ML estimates:

## amorphous Sb16Ti28Se56
ML-r2SCAN+rVV10 results
remark: a learned potential made the glass
gravimetric density: 4.8 g cm⁻³

## film of Fm-3m NaBr(100) on I-42d CuInSe2(110)
ML-r2SCAN+rVV10 results
remark: this method failed a lab check
work per unit area to separate the interface into two free surfaces: 0.3 J m⁻²

## interface of LaIn0.25Lu0.75O3 with BaSn0.5Ge0.5O3 on KTaO3(001)
an ML model of a dielectric-dependent hybrid with spin–orbit coupling results
remark: this method failed a lab check
valence-band offset (LaIn0.25Lu0.75O3 minus BaSn0.5Ge0.5O3): 0.7 eV

## MgGe2TeSe4 (R-3)
ML-HSEsol results
total (electronic + ionic) dielectric constant: 11